# Estimates from a network trained on simulations for known or invented materials (not simulated directly)

ZnP$_{2}$S$_{6}$ (space group C2/c, no. 15), vanadium atom occupying a Zn lattice site by ML-r2SCAN with HSE06 band edges (remark: further charges may be stable) => transition level above valence band (+1/0) 1.02 eV
K2PdSi5S12 (space group P4/nbm) by ML-HSE06 hybrid DFT => predicted band gap 2.74 eV
Ca$_{3}$Mg$_{2}$Mn$_{2}$Ga$_{15}$ (space group C2/c, no. 15) by ML-r2SCAN meta-GGA => formation energy -0.30 eV per atom
P42/mnm MgF2(101) on P63/mmc ScAl3C3(0001) by ML-r2SCAN+rVV10 with HSE06 band edges => valence offset (film less substrate) -7.25 eV